Estimated by a model fitted to DFT

According to ML-estimated r²SCAN+rVV10, the cubic Al(111)/monoclinic As₂Se₃(010) interface (remark: this method failed a lab check: work of separation) has a work per unit area to separate the interface into two free surfaces of 0.43 J m⁻². At the ML-estimated r²SCAN+rVV10 level, the hexagonal MoP(101̄0)/cubic Cs(110) interface shows a work per unit area to separate the interface into two free surfaces of 1.3 J m⁻². According to ML-estimated r²SCAN+rVV10, I4/mmm VNi3(001) on Fdd2 Ag2O3(010) (remark: this method failed a lab check: work of separation) has a work per unit area to separate the interface into two free surfaces of 8.03 J m⁻². According to ML-estimated r²SCAN+rVV10, the cubic Ca(100)/cubic HfW₂(111) interface has a work per unit area to separate the interface into two free surfaces of 2.38 J m⁻². According to ML-estimated r²SCAN+rVV10, the cubic TiC(100)/orthorhombic Sr₂In₂O₅(100) interface (remark: this method failed a lab check: work of separation) has a work per unit area to separate the interface into two free surfaces of 1.38 J m⁻². According to ML-estimated r²SCAN+rVV10, P63/mmc Ho(0001) on Im-3m Li(110) has a work per unit area to separate the interface into two free surfaces of 1.53 J m⁻². At the ML-estimated r²SCAN+rVV10 level, the cubic K₃AuO(100)/cubic LiBr(100) interface shows a work per unit area to separate the interface into two free surfaces of 0.3 J m⁻². According to ML-estimated r²SCAN+rVV10, the cubic Nb(110)/cubic HgF₂(110) interface (remark: this method failed a lab check: work of separation) has a work per unit area to separate the interface into two free surfaces of 4.76 J m⁻². According to ML-estimated r²SCAN+rVV10, the hexagonal TaS₂(0001)/tetragonal CuBS₂(101) interface (remark: this method failed a lab check: work of separation) has a work per unit area to separate the interface into two free surfaces of 0.7 J m⁻². According to ML-estimated r²SCAN+rVV10, the hexagonal WC(101̄0)/cubic LiZnP(110) interface (remark: this method failed a lab check: work of separation) has a work per unit area to separate the interface into two free surfaces of 1.48 J m⁻². At the ML-estimated r²SCAN+rVV10 level, the cubic AlP(100)/hexagonal MgTe(112̄0) interface shows a work per unit area to separate the interface into two free surfaces of 1.07 J m⁻². According to ML-estimated r²SCAN+rVV10, Pm-3n V3Ge(100) on Pm-3n Mo3Si(100) has a work per unit area to separate the interface into two free surfaces of 4.98 J m⁻². At the ML-estimated r²SCAN+rVV10 level, Cmcm CaSO4(010) on Fm-3m Rb2TeCl6(100) shows a work per unit area to separate the interface into two free surfaces of 0.35 J m⁻². At the ML-estimated r²SCAN+rVV10 level, the cubic TiN(100)/orthorhombic V₆Si₅(110) interface shows a work per unit area to separate the interface into two free surfaces of 2.39 J m⁻². At the ML-estimated r²SCAN+rVV10 level, the cubic Ir(110)/orthorhombic LaRh(001) interface shows a work per unit area to separate the interface into two free surfaces of 3.96 J m⁻². According to ML-estimated r²SCAN+rVV10, the orthorhombic VB(010)/cubic CoSi(100) interface has a work per unit area to separate the interface into two free surfaces of 4.9 J m⁻².